Estimates, from a fitted model

# ML-estimated ion-clamped dielectric constant
BaNdCoO4 is 4.9
AgFeH4 is 6.3
Mo2Ca3F18 is 2.2
NiBi0.13Sb1.87Te4 is 33
Sn2Tl8Al3K3S12 is 6.3
Al2FeS4 is 5.9
SnHgAg2S4 is 7.1
GaTlP2 is 11
Al0.64In0.13Ga0.2116B0.0184N (P63mc) is 4.6
RbFeMo2Se8 is 7.8
S3W is 9
Cd2La12Ba2O22 is 4.3
SnV4S8 is 13
CuHo2O4 is 5.7
GeMg2S4 is 4.9
Bi0.69Sb1.31S3 is 12
MnFe2F6 is 2.2
Mg0.2Sn0.8Te is 35
RbFeCr2O8 (P-3m1) is 4.2
Br0.3Cl2.7Gd is 3.6
Pb1.83Mg0.95Nb1.05O6.39 is 5.4
GaCr5Rb2S10 is 6.7
FeCl14 is 3.9
Sr0.25Eu0.75Cd2Sb2 (P-3m1) is 16